Q: What does ML-r²SCAN+rVV10 shifted to the HSE06 gap give for Ba3LaScS6 [R-3c]?
A: The predicted onset energy in excess of the band gap E_g is 0.137 eV.